These calculated values have been blurred a little, so none is exact

With approximate hybrid DFT (HSE06), we obtain for the (Vac_Ga + F_O) complex in β-Ga₂O₃ (remark: v_Ga can rearrange into a lower defect) a pair binding energy (F_O[+1] + Vac_Ga[−1] -> (F_O–Vac_Ga)[0], > 0 is attractive) of 0.9 eV.
Calculations on the (Hᵢ + Sn_Hf) complex in monoclinic HfO₂ [P2₁/c] with approximate hybrid DFT (HSE06) yield a pair binding energy (neutral pair from neutral constituents, > 0 is attractive) of 0.78 eV.